This document contains no calculations or measurements, only machine-learned estimates of what each named method would give. Some random noise has been added.

When the nearest-neighbour pair of a single vanadium interstitial and a substitutional F atom in Ge is treated with ML-predicted HSE06, the binding energy (separated minus paired, all defects neutral) is about 2.6 eV.
The binding energy (separated minus paired, all defects neutral) that ML-predicted HSE06 assigns to the 1NN complex of Si on the B sublattice with substitutional Bi on the B site in BN (F-43m) is 0.4 eV.
Using ML-predicted r2SCAN, we find that the best-site segregation energy (interface minus semiconductor interior) for amorphous Y2O3 on Si(001) with Zn at a site normally held by Si at the interface (remark: an idealized interface; a learned potential made the glass) is 0.0 eV.
According to ML-predicted HSE06, the neutral binding energy (referenced to the two isolated neutral defects, positive if pairing is favoured) for the Mo interstitial and the Nb_i defect in adjacent positions in the Ge (Fd-3m) lattice equals 1.7 eV.
The ML-predicted r2SCAN+rVV10 data give the relaxed separation work (lower of the values for leaving the impurity on the film or on the substrate) for the Cr(110)/TaN(110) (rock salt structure) interface with a sheet density of 6.1e14 F atoms per cm² (remark: this method has passed no lab check, and failed one on pairs that react) as 1.2 J/m2.
The pair binding energy (energy of the isolated neutral defects minus that of the neutral pair) obtained with ML-predicted HSE06 for the nearest-neighbour configuration of a single Cu atom replacing Si and one H atom in an interstitial position in SiGe (F-43m) is 2.1 eV.
